These calculated values have been blurred a little, so none is exact.

We report the approximate r²SCAN binding energy (positive if they attract) (Si_Al(+1) + Ti_Al(+1) → Si_Al–Ti_Al(+2)) for a nearest-neighbor Si_{Al}–Ti_{Al} pair in alpha-Al2O3 as about -0.1 eV.
Our approximate HSE06 estimate of the segregation energy (from the interior of Si) for Sn substituting for Ge or Si at the Si/Si0.75Ge0.25(001) interface (1.66×10¹⁴ per cm²) (remark: the alloy is an ordered stand-in) is 0.01 eV.
With exchange and correlation described by approximate HSE06, the binding energy (positive if they attract) (B_C(0) + B_C(+1) → B_C–B_C(+1)) for a nearest-neighbor B_{C}–B_{C} pair in 3C-SiC is about 1.2 eV.
For Co(0001) on brookite-type TiO2(001) (remark: this method failed a lab check: a work of adhesion's change between two substrates), approximate r²SCAN+rVV10 gives the work of separation as about 1.13 J/m².
In the case of BAs(110) [F-43m] contacted by Ir(110) [Fm-3m] (remark: this method failed a lab check: a barrier's change between two metals on one substrate), the hole barrier from approximate r²SCAN+rVV10 with HSE06 band edges is 0.4 eV.
Entry for Sc on Hf's site next to interstitial H in HfZrO4 (Pc, an ordered alloy): approximate HSE06 binding energy (positive if they attract) (Sc_Hf(-1) + H_i(+1) → Sc_Hf–H_i(0)) = about 0.0 eV.
Based on approximate HSE06, the shift of the band offsets (In0.5Al0.5As less In0.5Ga0.5As) for Fe in place of Al, Ga or In at the interface of In0.5Al0.5As on In0.5Ga0.5As(001) (1.44×10¹⁴ per cm²) is estimated at -0.01 eV.
In approximate HSE06, the transition level below conduction band (-1/-2) associated with the point defect Ti_{Hf} in hafnon (HfSiO4) is 0.5 eV.
System: P migration by the interstitial mechanism in CaF2 (Fm-3m, fluorite-type, charge -1); functional: approximate r²SCAN; upper bound on the migration barrier (in all three dimensions): 0.24 eV.
If you need the metastable transition level above valence band (+2/+1) for a nearest-neighbor P_{Ge}–H_{i} pair in alpha-quartz GeO2 (P3121), approximate HSE06 gives about 5.02 eV.
The predicted work of separation for F-43m InAs(111)A on P-3m1 MgBe2N2(0001), using approximate r²SCAN+rVV10, is about 0.13 J/m².
Property: top of the highest hop in which the guest moves; system: O migration by the vacancy mechanism in C (Fd-3m, diamond-cubic, on C's site, paired with a vacancy of C, charge -1, unpaired electrons: 3) (remark: The lowest form's or the saddle's largest moves, in the smaller cell and then in HSE06, add up to over 0.8 Å, so HSE06's value is less sure; If the spin changes on the way, to 1 unpaired electrons, the barrier in r2SCAN could be as low as 4.81 eV; If the spin changes on the way, to 1 unpaired electrons, the barrier in HSE06 could be as low as 5.16 eV); approximate r²SCAN value: 4.7 eV.
As for GaAs0.1875Sb0.8125/GaAs0.5625Sb0.4375, (001) orientation, at the in-plane lattice constant of InP, the electron barrier from the first layer into the second with approximate HSE06 with spin–orbit coupling comes out at about -0.50 eV.
The approximate LDA (VASP, on a learned potential's structure, grain ang: 16, mesh ang: 48, relaxed ang: 10) result for the segregation energy per defect of the Ir Σ11(113) grain boundary with Si at interstitial site 1 and H substituted at the tight site is -0.1 eV.
Based on approximate r²SCAN, the metastable transition level above valence band (+1/0) for a nearest-neighbor P_{Si}–P_{Si} pair in hafnon (HfSiO4) is estimated at about 3.93 eV.
The approximate r²SCAN prediction for the free energy of segregation to grain boundaries of Pd in Al at 650 K is about -0.50 eV.
When Hf_{i} migration in orthorhombic Si2N2O (q=+2, unpaired electrons: 2) is treated with approximate r²SCAN, the upper bound on the migration barrier (within the (1 0 0) plane) is about 4.43 eV.
